Machine-learning estimates for materials that may not exist:

Calculations on 6H-SiC (000-1) contacted by YPt2 with ML-r²SCAN with HSE06 band edges (remark: this method failed a lab check) yield an electron barrier height of 0.88 eV.
With ML-r²SCAN with HSE06 band edges, we obtain for 4H-SiC (000-1) contacted by Ag3Sb (remark: this method failed a lab check) an electron barrier height of 2.66 eV.
With ML-r²SCAN with HSE06 band edges, we obtain for α-Ga2O3 (0001) contacted by ScAs (remark: this method failed a lab check) an electron barrier height of 0.41 eV.
Calculations on AlN (000-1) contacted by YAs with ML-r²SCAN with HSE06 band edges (remark: this method failed a lab check) yield an electron barrier height of 2.65 eV.
With ML-r²SCAN with HSE06 band edges, we obtain for InAlP2 (001) contacted by HfNi2Ga (remark: this method failed a lab check) an electron barrier height of 0.99 eV.
Calculations on GaN (000-1) contacted by Ni3Si with ML-r²SCAN with HSE06 band edges (remark: this method failed a lab check) yield an electron barrier height of 0.70 eV.
With ML-r²SCAN with HSE06 band edges, we obtain for Ge (001) contacted by Ti3Au (remark: this method failed a lab check) an electron barrier height of 0.45 eV.
With ML-r²SCAN with HSE06 band edges, we obtain for HfPt3 on O-terminated diamond(110) (remark: this method failed a lab check) an electron barrier height of 3.58 eV.
With ML-r²SCAN with HSE06 band edges, we obtain for AlGaN2 (0001) contacted by Zr3Ga2 (remark: this method failed a lab check) an electron barrier height of 0.81 eV.
With ML-r²SCAN with HSE06 band edges, we obtain for GaN (0001) contacted by VCo2Ga (remark: this method failed a lab check) an electron barrier height of 0.75 eV.
Calculations on Ge (001) contacted by PtSn4 with ML-r²SCAN with HSE06 band edges (remark: this method failed a lab check) yield an electron barrier height of 0.65 eV.
With ML-r²SCAN with HSE06 band edges, we obtain for GaP (001) contacted by MoB (remark: this method failed a lab check) an electron barrier height of 1.23 eV.
With ML-r²SCAN with HSE06 band edges, we obtain for HfRh3 on GaN(0001) (remark: this method failed a lab check) an electron barrier height of 1.36 eV.
Calculations on ScRh on AlGaSb2(110) with ML-r²SCAN with HSE06 band edges (remark: this method failed a lab check) yield an electron barrier height of 0.34 eV.
Calculations on Ir2Si on Ga2AsP(110) with ML-r²SCAN with HSE06 band edges (remark: this method failed a lab check) yield an electron barrier height of 1.02 eV.
Calculations on Mo2B on InP(001) with ML-r²SCAN with HSE06 band edges (remark: this method failed a lab check) yield an electron barrier height of 0.37 eV.
With ML-r²SCAN with HSE06 band edges, we obtain for Nb3Te on Si(001) (remark: this method failed a lab check) an electron barrier height of 0.40 eV.
Calculations on Si (001) contacted by Sc2Pt, with interfacial As with ML-r²SCAN with HSE06 band edges (remark: this method failed a lab check) yield an electron barrier height of 0.16 eV.
With ML-r²SCAN with HSE06 band edges, we obtain for AlGaN2 (10-10) contacted by CoSi (remark: this method failed a lab check) an electron barrier height of 1.64 eV.
With ML-r²SCAN with HSE06 band edges, we obtain for ZnO (0001) contacted by ZrSi (remark: this method failed a lab check) an electron barrier height of -0.79 eV.
With ML-r²SCAN with HSE06 band edges, we obtain for InAlAs2 (001) contacted by Ti3Rh5 (remark: this method failed a lab check) an electron barrier height of 0.58 eV.
Calculations on SiGe (110) contacted by Nb5Si3 with ML-r²SCAN with HSE06 band edges (remark: this method failed a lab check) yield an electron barrier height of 0.58 eV.
Calculations on AlGaAs2 (001) contacted by HfGe with ML-r²SCAN with HSE06 band edges (remark: this method failed a lab check) yield an electron barrier height of 0.84 eV.
With ML-r²SCAN with HSE06 band edges, we obtain for AlGaN2 (0001) contacted by NbS (remark: this method failed a lab check) an electron barrier height of 0.73 eV.